formula, functional, remark, ideal work of separation with unrelaxed surfaces [J m⁻²]
Al₃Au/amorphous HfO₂ gate stack, ML-r2SCAN, a learned potential made the glass, 2.1
crystalline IrNi/amorphous Al₂O₃ gate stack, ML-r2SCAN, a learned potential made the glass, 1.4
crystalline HfTiN₂/amorphous ZrO₂ gate stack, ML-r2SCAN, a learned potential made the glass, 2.6
Ba₃Cd/amorphous HfSiO₄ gate stack, ML-r2SCAN, a learned potential made the glass, 2.5
Cd₃Zn/amorphous SiO₂ gate stack, ML-r2SCAN, a learned potential made the glass, 0.1
crystalline Zr₃TaN₄/amorphous ZrO₂ gate stack, ML-r2SCAN, a learned potential made the glass, 2.0
crystalline NbZrC₂/amorphous HfSiO₄ gate stack, ML-r2SCAN, a learned potential made the glass, 1.2
BeTi/amorphous HfO₂ gate stack, ML-r2SCAN, a learned potential made the glass, 3.9
Au3Hf on amorphous HfSiO4, ML-r2SCAN, a learned potential made the glass, 1.1
BaLa on amorphous HfO2 with 4.5 O/nm² between them, ML-r2SCAN, a learned potential made the glass, 3.1
crystalline WZrTc2 on amorphous Al2O3, ML-r2SCAN, a learned potential made the glass, 2.9
"crystalline Hf₃Nb/amorphous HfSiO₄ gate stack, interfacial oxygen 7 nm⁻²", ML-r2SCAN, a learned potential made the glass, 1.8
"crystalline TaTiN₂/amorphous HfO₂ gate stack, interfacial oxygen 2 nm⁻²", ML-r2SCAN, a learned potential made the glass, 3.5
SbTc/amorphous SiO₂ gate stack, ML-r2SCAN, a learned potential made the glass, 0.0
crystalline TaZrN₂/amorphous HfO₂ gate stack, ML-r2SCAN, a learned potential made the glass, 1.2
"crystalline VC/amorphous Al₂O₃ gate stack, interfacial oxygen 7 nm⁻²", ML-r2SCAN, a learned potential made the glass, 2.4
Pt₃Co/amorphous SiO₂ gate stack, ML-r2SCAN, a learned potential made the glass, 0.5
Nb₃Mg/amorphous Al₂O₃ gate stack, ML-r2SCAN, a learned potential made the glass, 2.0
crystalline Ti₃WN₄/amorphous Al₂O₃ gate stack, ML-r2SCAN, a learned potential made the glass, 1.4
"crystalline Zr₃ScC₄/amorphous ZrO₂ gate stack, interfacial oxygen 2 nm⁻²", ML-r2SCAN, a learned potential made the glass, 4.4
"crystalline Ir₃AlC₄/amorphous Al₂O₃ gate stack, interfacial oxygen 4.5 nm⁻²", ML-r2SCAN, a learned potential made the glass, 2.5
crystalline Ti3Au on amorphous ZrO2 with 7 O/nm² between them, ML-r2SCAN, a learned potential made the glass, 3.9
TaHf/amorphous ZrO₂ gate stack, ML-r2SCAN, a learned potential made the glass, 4.2
Ti₃Sr/amorphous HfO₂ gate stack, ML-r2SCAN, a learned potential made the glass, 2.9